At the ML-r2SCAN meta-GGA level, Si and Fe on each other's sites in Y<sub>2</sub>Fe<sub>3</sub>Si<sub>5</sub> [Ibam] (charge: 0) shows an energy to exchange two nearby atoms of 1.7 eV.
According to ML-r2SCAN meta-GGA, Ca and Ba on each other's sites in Ba<sub>6</sub>CaZr(BO<sub>3</sub>)<sub>6</sub> [R-3] (charge: 0) has an energy to exchange two nearby atoms of 0.5 eV.
According to ML-r2SCAN meta-GGA, B and V on each other's sites in V<sub>2</sub>B [Fddd] (charge: 0) has an energy to exchange two nearby atoms of 5.4 eV.
At the ML-r2SCAN meta-GGA level, Sr and Y on each other's sites in Sr<sub>2</sub>YInS<sub>5</sub> [Cmc2<sub>1</sub>] (charge: 0) shows an energy to exchange two nearby atoms of 1.1 eV.
At the ML-r2SCAN meta-GGA level, Ca and Y on each other's sites in Y2CaZn [P4/mmm] (charge: 0) shows an energy to exchange two nearby atoms of 0.2 eV.
At the ML-r2SCAN meta-GGA level, Sc and Ga on each other's sites in ZnGaScO4 [Imma] (charge: 0) shows an energy to exchange two nearby atoms of -0.1 eV.
At the ML-r2SCAN meta-GGA level, Se and As on each other's sites in Mg<sub>11</sub>As<sub>4</sub>Se<sub>5</sub> [P-1] (charge: 0) shows an energy to exchange two nearby atoms of 0.3 eV.
At the ML-r2SCAN meta-GGA level, Y and Fe on each other's sites in Y<sub>4</sub>FeZn [C2/c] (charge: 0) shows an energy to exchange two nearby atoms of 1.8 eV.
At the ML-r2SCAN meta-GGA level, Y and V on each other's sites in YVO4 [Cmcm] (charge: 0) shows an energy to exchange two nearby atoms of 4.4 eV.
At the ML-r2SCAN meta-GGA level, B and Nb on each other's sites in niobium diboride [P6/mmm] (charge: 0) shows an energy to exchange two nearby atoms of 9.6 eV.
According to ML-r2SCAN meta-GGA, Ca and In on each other's sites in Ca<sub>2</sub>Zn<sub>2</sub>In [Immm] (charge: 0) has an energy to exchange two nearby atoms of 1.7 eV.
According to ML-r2SCAN meta-GGA, O and Ti on each other's sites in CrTi<sub>2</sub>O<sub>7</sub> [P-3] (charge: 0) has an energy to exchange two nearby atoms of 7.0 eV.
According to ML-r2SCAN meta-GGA, Ge and Ga on each other's sites in MgGa2Ge2 [P-3m1] (charge: 0) has an energy to exchange two nearby atoms of 0.6 eV.
According to ML-r²SCAN+rVV10, Sn and Cd on each other's sites in Cd<sub>2</sub>Sn<sub>2</sub>N<sub>3</sub>P [C2] (charge: 0) has an energy to exchange two nearby atoms of 0.7 eV.
According to ML-r2SCAN meta-GGA, Ca and Zn on each other's sites in Ca4Zn7Au6 [C2/m] (charge: 0) has an energy to exchange two nearby atoms of 1.2 eV.
At the ML-r2SCAN meta-GGA level, the Sr_Sn + Sn_Sr antisite pair in B2CaO9SnSr [#15] (charge: 0) shows an energy to exchange two nearby atoms of 3.2 eV.
According to ML-r2SCAN meta-GGA, Pd and Sr on each other's sites in SrPd<sub>3</sub>Ga<sub>2</sub> [P6/mmm] (charge: 0) has an energy to exchange two nearby atoms of 3.6 eV.
At the ML-r2SCAN meta-GGA level, Ni and Ge on each other's sites in Ni<sub>6</sub>Ge<sub>5</sub> [C2/m] (charge: 0) shows an energy to exchange two nearby atoms of 1.6 eV.
According to ML-r2SCAN meta-GGA, Zn and Sb on each other's sites in Zn<sub>2</sub>Sb [P4/nmm] (charge: 0) has an energy to exchange two nearby atoms of 1.1 eV.
At the ML-r2SCAN meta-GGA level, Cu and Si on each other's sites in HfCu<sub>2</sub>Si<sub>2</sub> [I4/mmm] (charge: 0) shows an energy to exchange two nearby atoms of 1.3 eV.
At the ML-r2SCAN meta-GGA level, V and Ru on each other's sites in V<sub>4</sub>Ru<sub>5</sub>Ge [P4/mmm] (charge: 0) shows an energy to exchange two nearby atoms of 0.1 eV.
According to ML-r2SCAN meta-GGA, B and Zr on each other's sites in Zr<sub>7</sub>V<sub>7</sub>Ge<sub>3</sub>B<sub>3</sub> [R-3m] (charge: 0) has an energy to exchange two nearby atoms of 4.4 eV.
At the ML-r2SCAN meta-GGA level, Pb and Zr on each other's sites in Co<sub>2</sub>ZrPb [Fm-3m] (charge: 0) shows an energy to exchange two nearby atoms of 2.2 eV.
According to ML-r2SCAN meta-GGA, Sn and Si on each other's sites in Be4In2Si3Sn3As12 [I-4] (charge: 0) has an energy to exchange two nearby atoms of -0.1 eV.
At the ML-r2SCAN meta-GGA level, Co and Pt on each other's sites in Co<sub>3</sub>PtSi<sub>4</sub> [P2<sub>1</sub>/m] (charge: 0) shows an energy to exchange two nearby atoms of 0.0 eV.
At the ML-r²SCAN+rVV10 level, Al and Ga on each other's sites in GaAlAsP [R3m] (charge: 0) shows an energy to exchange two nearby atoms of -0.1 eV.
According to ML-r2SCAN meta-GGA, Co and Cr on each other's sites in CoFeCrO<sub>4</sub> [P4<sub>1</sub>] (charge: 0) has an energy to exchange two nearby atoms of 0.7 eV.
According to ML-r2SCAN meta-GGA, C and Bi on each other's sites in CBi<sub>2</sub> [P-3] (charge: 0) has an energy to exchange two nearby atoms of 4.4 eV.
According to ML-r2SCAN meta-GGA, Ca and Sc on each other's sites in Sc2Ca(SeO3)4 [P21/c] (charge: 0) has an energy to exchange two nearby atoms of 1.5 eV.
At the ML-r2SCAN meta-GGA level, Co and Ru on each other's sites in HfRuCoSn [F-43m] (charge: 0) shows an energy to exchange two nearby atoms of 0.1 eV.
According to ML-r2SCAN meta-GGA, O and Na on each other's sites in Na<sub>3</sub>AgO<sub>2</sub> [Ibam] (charge: 0) has an energy to exchange two nearby atoms of 4.2 eV.
According to ML-r2SCAN meta-GGA, Ru and Mg on each other's sites in MgRuO<sub>3</sub> [I4/mcm] (charge: 0) has an energy to exchange two nearby atoms of 1.9 eV.